Machine-learning estimates, not calculations

Crystal  Functional  Remark  Interfacial work of separation [J/m²]
Nb3Al2C(100) [P4132] grown on TiC(100) [Fm-3m]  estimated r2SCAN+rVV10  -  3.38
YPt3(111) [Pm-3m] grown on Pt2Ge(11-21) [P-62m]  estimated r2SCAN+rVV10  -  3.1
Ti2InN(10-10) [P63/mmc] grown on IrO2(100) [P42/mnm]  estimated r2SCAN+rVV10  -  4.01
Re(0001) [P63/mmc] grown on HfSe2(0001) [P-3m1]  estimated r2SCAN+rVV10  this method failed a lab check: work of separation  1.08
Ba2ZnSb2(110) [Ibam] grown on CuInO2(01-12) [R-3m]  estimated r2SCAN+rVV10  -  0.68
Cu(100) [Fm-3m] grown on Rh2P(110) [Fm-3m]  estimated r2SCAN+rVV10  -  2.95
LaPt2(111) [Fd-3m] grown on VRh3(110) [Pm-3m]  estimated r2SCAN+rVV10  -  3.67
P63/mmc Ti(0001) on Fm-3m RbH(110)  estimated r2SCAN+rVV10  this method failed a lab check: work of separation  1.3
Nb2C(100) [Pnma] grown on TbAs(100) [Fm-3m]  estimated r2SCAN+rVV10  -  2.28
CoSn(0001) [P6/mmm] grown on Pt2B(10-10) [P63/mmc]  estimated r2SCAN+rVV10  -  3.92
Bi(0001) [R-3m] grown on KErS2(0001) [R-3m]  estimated r2SCAN+rVV10  this method failed a lab check: work of separation  0.25
Fe3C(010) [Pnma] grown on LaZn(110) [Pm-3m]  estimated r2SCAN+rVV10  -  2.64